About these data: all values are estimated by a machine-learned model of the named method and are neither calculated nor measured. Some random noise has been added.

As for the complex formed when interstitial N joins a dopant-vacancy complex of composition GaV in silicon, the neutral-interstitial binding energy with ML-estimated HSE06 comes out at about 4.8 eV.
The short answer is that the ML-estimated HSE06 neutral-state binding energy for the nearest-neighbour configuration of the Si vacancy and Co on the Si sublattice in SiGe, ordered as zinc blende (the real alloy is random) is about 0.5 eV.
The ML-estimated HSE06 prediction for the binding energy (drop in energy from two distant neutral defects to one neutral pair) of Sn occupying one Si site next to substitutional Hf in silicon is 0.9 eV.
This section concerns a vacancy with one N and one Si on neighbouring lattice sites in germanium, whose cluster binding energy (isolated neutral vacancy and dopants minus the neutral cluster) in ML-estimated HSE06 is 1.28 eV.
The ML-estimated HSE06 neutral-state binding energy for germanium containing Cr occupying one Ge site and an interstitial C atom as nearest neighbours is 2.8 eV.
The defect binding energy (pair and separate parts all uncharged, positive means bound) obtained with ML-estimated HSE06 for interstitial W next to a single Cr atom replacing Si in silicon is 2.5 eV.
When the Hf_i defect next to Pd at an interstitial site in silicon is treated with ML-estimated HSE06, the binding energy (drop in energy from two distant neutral defects to one neutral pair) is 0.94 eV.
Within ML-estimated HSE06, the neutral-pair binding energy for Ga on the Si sublattice next to an extra Na atom between lattice sites in silicon comes to 1.8 eV.
If you need the binding energy (separated minus paired, all defects neutral) for a pair of adjacent defects in Ge comprising one Cl atom in an interstitial position and Y at a site normally held by Ge, ML-estimated HSE06 gives 2.2 eV.
The capture energy (drop in energy on adding one neutral interstitial to the neutral cluster) obtained with ML-estimated HSE06 for the Ta_i defect held at the Al2V cluster in Ge (Fd-3m) is 2.2 eV.
Checked the ML-estimated HSE06 pair dissociation energy (energy needed to split the neutral pair into isolated neutral defects) for Sb substituting for Ge and interstitial Ni in adjacent positions in the Ge lattice and got 0.20 eV.
According to ML-estimated HSE06, the binding energy (drop in energy from two distant neutral defects to one neutral pair) for the 1NN complex of substitutional Mo on the Ge site with La at a site normally held by Ge in Ge equals 1.9 eV.
The value we adopt for the ML-estimated HSE06 defect-defect binding energy of a single Fe interstitial next to Mg occupying one Si site in SiGe (F-43m) (remark: all defects neutral) is 1.8 eV.
Result for the P2Be2V complex in silicon, ML-estimated HSE06 level, cluster binding energy (isolated neutral vacancy and dopants minus the neutral cluster): about 6.24 eV.
Within ML-estimated HSE06, the neutral-interstitial binding energy for interstitial F added to a vacancy whose nearest neighbours include two P in Ge comes to 1.52 eV.
